# Properties predicted by machine learning for materials that may not exist (not calculations)

With ML-r2SCAN, we obtain for Zr10Sc5Ta5Co8N12 in P1 a cohesive energy with SOC of 6.45 eV/atom.
With ML-r2SCAN, we obtain for GaZn3B6AsO12 in R3m a maximum thickness-mode electromechanical coupling coefficient k_t² of 0.15 %.